Estimates for ideal, clean interfaces

| Crystal | Method | Remark | Work of separation W_sep [J/m²] |
|---|---|---|---|
| half-Heusler ThNiSn (110) on top of monoclinic ScTaO4 (010) | ML-predicted r2SCAN+rVV10 | - | 0.98 |
| P-6m2 TaN(10-10) on P4/mmm TiAlN2(001) [rock salt (100)] | ML-predicted r2SCAN+rVV10 | - | 4.14 |
| triclinic HfZrO4 (001) [baddeleyite (001)] on top of monoclinic ScNbO4 (110) | ML-predicted r2SCAN+rVV10 | - | 1.64 |
| cubic TiW (100) [bcc (100)] on top of trigonal Ag2F (10-10) | ML-predicted r2SCAN+rVV10 | - | 3.45 |
| I4/mcm CuAl2(101) on P63/mmc VP(10-10) | ML-predicted r2SCAN+rVV10 | - | 2.12 |
| fcc Co (100) on top of monoclinic ScNbO4 (110) | ML-predicted r2SCAN+rVV10 | this method failed a lab check: work of separation | 1.3 |
| Pbcn FeAl3Si2(001) on P63/mmc V2GaC(0001) | ML-predicted r2SCAN+rVV10 | - | 4.09 |
| orthorhombic V3B4 (001) on top of tetragonal TaP (101) | ML-predicted r2SCAN+rVV10 | - | 4.19 |
| tetragonal Ti4O5 (100) on top of rhombohedral Bi (01-15) | ML-predicted r2SCAN+rVV10 | - | 1.09 |
| Pnma Co2Si(101) on P63/mmc C(0001) | ML-predicted r2SCAN+rVV10 | - | 0.78 |
| tetragonal TiAl (110) on top of hexagonal LaZn5 (10-10) | ML-predicted r2SCAN+rVV10 | - | 2.8 |
| hexagonal Pd2Si (11-21) on top of hexagonal LaCu2 (0001) | ML-predicted r2SCAN+rVV10 | - | 2.67 |
| D03 LaMg3 (111) on top of cubic ScPdSb (100) | ML-predicted r2SCAN+rVV10 | this method failed a lab check: work of separation | 1.89 |
| B2 VTc (111) on top of rhombohedral HgIn (01-12) | ML-predicted r2SCAN+rVV10 | - | 2.91 |
| B-terminated ScB2 (11−21) covered by Hf (0001) | ML-predicted r2SCAN+rVV10 | this method has passed no lab check, and failed one on pairs that react | 4.99 |
| GaPO4 (01−12) covered by Ni (111) | ML-predicted r2SCAN+rVV10 | this method failed a lab check: a work of adhesion's change between two substrates | 1.16 |
| Fd-3m NdMg2(110) on I-42d AgGaTe2(110) | ML-predicted r2SCAN+rVV10 | this method failed a lab check: work of separation | 1.72 |
| rhombohedral Pt2Te3 (0001) on top of C15 ScNi2 (100) | ML-predicted r2SCAN+rVV10 | - | 2.06 |
| ε-Cu15Si4 (100) on top of cubic PbS (100) | ML-predicted r2SCAN+rVV10 | this method failed a lab check: work of separation | 1.27 |
| Cmc21 Sr2Nb2O7(010) on Fm-3m CaS(100) | ML-predicted r2SCAN+rVV10 | - | 0.57 |
| cubic ScPt (110) on top of MoSi2-type TaNi2 (112) | ML-predicted r2SCAN+rVV10 | - | 3.45 |
| tetragonal LaCuOS (001) on top of rhombohedral CuAlO2 (01-12) | ML-predicted r2SCAN+rVV10 | - | 0.85 |
| cubic ZrC (100) on top of trigonal PtSe2 (0001) | ML-predicted r2SCAN+rVV10 | - | 0.88 |
| fcc Au (111) on top of orthorhombic W2C (111) | ML-predicted r2SCAN+rVV10 | - | 3.4 |
| orthorhombic Nb2C (100) on top of orthorhombic VB (111) | ML-predicted r2SCAN+rVV10 | - | 3.58 |
| monoclinic Pt6Si5 (001) on top of trigonal HfS2 (0001) | ML-predicted r2SCAN+rVV10 | this method failed a lab check: work of separation | 1.11 |
| hexagonal Ru (0001) on top of tetragonal Ir3Si (101) | ML-predicted r2SCAN+rVV10 | - | 5.47 |
| P63/mcm Ti5Si3(0001) on Fm-3m Rb2PbCl6(111) | ML-predicted r2SCAN+rVV10 | this method failed a lab check: work of separation | 2.86 |
| fcc Cu (111) on top of tetragonal NbPd3 (001) | ML-predicted r2SCAN+rVV10 | - | 3.84 |
| Mo-terminated Mo2B (001) covered by Nb (110) | ML-predicted r2SCAN+rVV10 | this method has passed no lab check, and failed one on pairs that react | 5.17 |
| bcc Ta (110) on top of triclinic Fe3Al2Si3 (001) | ML-predicted r2SCAN+rVV10 | this method failed a lab check: work of separation | 4.12 |
| hexagonal Tm (0001) on top of MAX-phase V2GaC (0001) | ML-predicted r2SCAN+rVV10 | - | 3.68 |